Estimates, from a fitted model

Columns: ML-estimated band-gap energy [electron volts]; ML-estimated volume per atom V₀ [Å³]; ML-estimated modulus of elasticity [GPa]; ML-estimated thermal conductivity λ [W m⁻¹ K⁻¹]; ML-estimated formation enthalpy [eV/atom]
SnBi0.4As0.6IO2 | 2.1 22.5 48 0.9 -1.17
Cs2NaInBr6 | 3.5 34.5 24 0.57 -1.70
Zr0.34Ti0.66SnS3 | 1.0 22.1 49 1.0 -1.14
Mo0.67W0.33O0.62Se1.38 | 1.4 18.08 90 13 -1.02
Cl2Ge | 4.1 26.0 23 1.6 -0.91
ruthenium cobalt oxide (Ru0.9Co0.1O2) | 0.53 10.34 250 15 -1.11
praseodymium yttrium iron oxide (Pr3Y3Fe4O15) | 2.1 12.37 190 3.5 -3.00
K3Al0.25Sm0.75As2S8 | 2.3 27.6 23 0.8 -1.01
Ba4Mn3O10 | 1.9 14.15 140 1.7 -2.61
AsFe18Pr3S16 | 0.33 15.60 120 1.8 -0.75
InGeTeAs | 0.42 27.0 48 2.4 -0.22
SrScTl0.1Cu0.9S3 | 2.1 20.4 90 1.6 -1.85
lanthanum nickel bismuth oxide (La1.4NiBi0.6O6) | 1.4 13.15 140 2.2 -2.10
Cs2PtCl5.4I0.6 | 1.9 30.7 17 0.52 -1.41
Ge0.19TePb0.81 | 0.29 32.1 57 1.2 -0.32
cesium rubidium platinum iodide (Cs0.76Rb1.24PtI6) | 1.3 40.3 15 0.52 -0.88
Pr2Ru1.96Ta0.04O7 | 0.29 12.55 190 3.2 -2.44
ZrP0.95N0.05Cl | 1.4 22.7 58 4.1 -1.68
PbMo0.97W0.03O4 | 3.6 15.01 62 1.6 -1.81
nickel gold oxide (NiAuO2) | 1.0 11.24 160 49 -0.76
K10Ni4O17Si4 | 3.6 15.49 64 2.3 -2.25
Br5GdO16V | 3.4 15.27 39 1.6 -0.64
scandium silver selenide (ScAg3Se3) | 0.9 21.8 50 0.39 -0.74
Ge0.8Sn0.2ZnAg2S4 | 2.4 21.7 55 0.68 -0.48